Estimates, from a fitted model

# ML-estimated bandgap [electronvolts]; ML-estimated maximum zone-centre phonon frequency [cm⁻¹]
S0.03Bi2.97Se2NO11 3.63 1200
BN0.97S0.03 5.64 1300
Li2SrSiSe4 3.29 470
NdSeI 2.60 190
Ca4BiSbO6.4S1.6 2.32 690
K2ZnSn1.94Ge0.06Se6 1.93 280
CdNa2SiS4 3.31 540
Sr0.04Pb0.96Se 0.28 46